Learned estimates of DFT results for possibly hypothetical materials

With ML-r2SCAN meta-GGA, we obtain for the (118) surface of Pd7SnV2 (I4/mmm) an O adsorption energy (r2SCAN) of -1.18 eV.
Calculations on the (0001) face of Tm-Re-Ga compound Tm2Re3Ga (P63/mmc) with ML-RPBE yield a RPBE adsorption energy of O of -1.15 eV.
Calculations on the (010) surface of Mn5Co4Ge (C2/m) with ML-r2SCAN meta-GGA yield a S adsorption energy (r2SCAN) of -2.78 eV.
Calculations on the (10-12) face of Cu-Ag-Ga compound Cu2AgGa (P63/mmc) with an ML model of the study of adsorption in HSE06+D4 (starting from r2SCAN+rVV10's structures) yield an O adsorption energy (HSE06+D4) of 0.54 eV.
With ML-RPBE, we obtain for the (11-2) surface of Pt5Ga2 (C2/c) a RPBE adsorption energy of H of -0.40 eV.
With ML-r2SCAN meta-GGA, we obtain for the (116) face of magnesium scandium nitride MgSc4N4 (I4/mmm) a H adsorption energy (r2SCAN) of -0.93 eV.
With an ML model of the study of adsorption in HSE06+D4 (starting from r2SCAN's structures), we obtain for the (0001) surface of Rh3Zn2 (R-3m) a H adsorption energy (HSE06+D4) of -0.67 eV.
With ML-RPBE, we obtain for the (0001) face of strontium iron osmium oxide SrFeOsO6 (P312) a RPBE adsorption energy of H of -1.03 eV.
With ML-RPBE, we obtain for the (10-11) surface of Tl2Bi (P-3m1) a RPBE adsorption energy of N of 2.01 eV.
Calculations on the (0001) surface of VNiPt (P63/mmc) with ML-RPBE yield a RPBE adsorption energy of C of 2.76 eV.
With an ML model of the study of adsorption in HSE06 (starting from r2SCAN+rVV10's structures), we obtain for the (0001) face of Ca-Pt-Co-Zn compound CaPt12Co20Zn3 (R-3) a hydrogen adsorption energy calculated with the HSE06 hybrid functional of -0.47 eV.
With ML-RPBE, we obtain for the (311) face of Y-Mo compound YMo2 (Fd-3m) a RPBE adsorption energy of H of -0.84 eV.
Calculations on the (01-12) face of silver zirconium telluride AgZrTe2 (P-3m1) with ML-r2SCAN meta-GGA yield a N adsorption energy (r2SCAN) of -0.24 eV.
With ML-r2SCAN meta-GGA, we obtain for the (102) surface of AgMg2InS4 (I-42m) a F adsorption energy (r2SCAN) of -0.08 eV.
Calculations on the (001) face of zirconium titanium nitride ZrTi2N (P4/nmm) with an ML model of the study of adsorption in HSE06+D4 (starting from r2SCAN's structures) yield a H adsorption energy (HSE06+D4) of 0.07 eV.
With an ML model of the study of adsorption in HSE06+D4 (starting from r2SCAN's structures), we obtain for the (20-1) face of La2Mn2NSi2 (C2/m) a H adsorption energy (HSE06+D4) of -0.54 eV.
Calculations on the (110) face of Fe-Nb compound Fe3Nb (Fm-3m) with ML-r2SCAN meta-GGA yield a N adsorption energy (r2SCAN) of -2.01 eV.
With ML-RPBE, we obtain for the (10-10) surface of Ti3SiC2 (P63/mmc) a RPBE adsorption energy of O of -1.36 eV.
With ML-RPBE, we obtain for the (110) face of Y-Zn compound YZn (Pm-3m) a RPBE adsorption energy of N of -1.39 eV.
With ML-RPBE, we obtain for the (11-28) surface of Zr3PbC2 (P63/mmc) a RPBE adsorption energy of H of -0.70 eV.
With ML-r2SCAN meta-GGA, we obtain for the (001) face of manganese gallium boride MnGaB (I4/mmm) a H adsorption energy (r2SCAN) of -0.23 eV.
Calculations on the (111) face of palladium telluride Pd7Te (Fm-3m) with ML-r2SCAN meta-GGA yield an O adsorption energy (r2SCAN) of 1.20 eV.
Calculations on the (110) face of Ti-Ir-Zn compound Ti4Ir3Zn (Im-3) with ML-RPBE yield a RPBE adsorption energy of S of -2.65 eV.
Calculations on the (102) surface of Ta2Nb3 (P4/nmm) with ML-RPBE yield a RPBE adsorption energy of H of -0.86 eV.
Calculations on the (001) face of Zr-Pt-Cd compound ZrPt5Cd2 (P4/mmm) with ML-r2SCAN meta-GGA yield a *CO adsorption energy ΔE from r2SCAN of -1.38 eV.
Calculations on the (0001) face of nickel zinc phosphide Ni3Zn2P (R-3m) with an ML model of the study of adsorption in HSE06 (starting from r2SCAN's structures) yield a chlorine adsorption energy calculated with the HSE06 hybrid functional of -1.16 eV.
Calculations on the (10-11) face of Ti-Cr-Co-Pd compound Ti6CrCoPd (P-6m2) with ML-RPBE yield a RPBE adsorption energy of O of -2.99 eV.
Calculations on the (10-10) face of Ba-Pt-Sn compound BaPtSn (P-62m) with ML-RPBE yield a RPBE adsorption energy of O of -0.63 eV.
With ML-RPBE, we obtain for the (101) face of Hf-Ni-Bi compound HfNi2Bi2 (P4/nmm) a RPBE adsorption energy of H of -0.37 eV.
With ML-r2SCAN meta-GGA, we obtain for the (0001) face of strontium hafnium nitride SrHf3N4 (R-3m) an O adsorption energy (r2SCAN) of -1.26 eV.
With ML-RPBE, we obtain for the (001) face of Pd-Au-Hg-In compound Pd3Au2Hg2In4 (I4/mmm) a RPBE adsorption energy of O of 2.39 eV.
With an ML model of the study of adsorption in HSE06+D4 (starting from r2SCAN+rVV10's structures), we obtain for the (100) face of gallium bismuth nitride Ga2BiN3 (Imm2) a S adsorption energy (HSE06+D4) of -0.47 eV.